At the ML-r2SCAN+rVV10 level, P-3m1 CaO2H2(0001) on P-3m1 Nd2O2Se(0001) (remark: this method failed a lab check) shows an ideal work of separation of 0.74 J/m2.

According to ML-r2SCAN+rVV10, Im-3m Mo (110) on P6_322 BaAl2O4 (0001), lattice match 2 (remark: this method failed a lab check) has an ideal work of separation of 1.79 J/m2.

At the ML-r2SCAN+rVV10 level, Pnma PtSi (011) on F-43m ZrCoBi (100) (remark: this method failed a lab check) shows an ideal work of separation of 2.56 J/m2.

At the ML-r2SCAN+rVV10 level, F-43m SiC(110) on P63/mmc MoSe2(0001) (remark: this method failed a lab check) shows an ideal work of separation of 0.39 J/m2.

According to ML-r2SCAN+rVV10, P-31m Ta2N (0001) on Fd-3m LaNi2 (111) (remark: this method failed a lab check) has an ideal work of separation of 3.51 J/m2.

At the ML-r2SCAN+rVV10 level, R-3m Bi (01-12) on P-4m2 HgCdTe2 (112) [zincblende (110)], lattice match 2 (remark: this method failed a lab check) shows an ideal work of separation of 0.39 J/m2.

According to ML-r2SCAN+rVV10, I41/amd Sn(101) on Ia-3 Ho2O3(110) (remark: this method failed a lab check) has an ideal work of separation of 0.92 J/m2.

According to ML-r2SCAN+rVV10, Fddd InOF (101) on Im-3m Mo (100) (remark: this method failed a lab check) has an ideal work of separation of 2.60 J/m2.

At the ML-r2SCAN+rVV10 level, Pm-3m MgAg (111) on I4/mmm Y2BiO2 (001), lattice match 3 (remark: this method failed a lab check) shows an ideal work of separation of 2.09 J/m2.

At the ML-r2SCAN+rVV10 level, Im-3m Na (110) on Pm-3m CsPbBr3 (100) (remark: this method failed a lab check) shows an ideal work of separation of 0.57 J/m2.

According to ML-r2SCAN+rVV10, Cmcm SnSe (010) on I4_1/amd ScVO4 (100) (remark: this method failed a lab check) has an ideal work of separation of 0.35 J/m2.

According to ML-r2SCAN+rVV10, I-42d ZnSiAs2 (110) on Pnnm NiSb2 (010) (remark: this method failed a lab check) has an ideal work of separation of 0.93 J/m2.

According to ML-r2SCAN+rVV10, P63/mmc BN(0001) on Fm-3m K2Pt(111) (remark: this method failed a lab check) has an ideal work of separation of 0.24 J/m2.

At the ML-r2SCAN+rVV10 level, Ama2 Sr2GeSe4 (010) on R3m BaTiO3 (11-20) (remark: this method failed a lab check) shows an ideal work of separation of 0.83 J/m2.

At the ML-r2SCAN+rVV10 level, P-6m2 WN(0001) on Pnma LaBO3(101) (remark: this method failed a lab check) shows an ideal work of separation of 1.52 J/m2.

According to ML-r2SCAN+rVV10, P63/mcm Hf5Si3(10-10) on R-3m Sb2Te3(0001) (remark: this method failed a lab check) has an ideal work of separation of 2.36 J/m2.